Learned estimates of DFT results:

Within ML-r2SCAN, LaRhSc (Pnma, #62) is found to have a min. plasma freq. of 2.30 eV.

Within ML-r2SCAN, NbFe2B2 (I4/mmm, #139) is found to have a min. plasma freq. of 3.97 eV.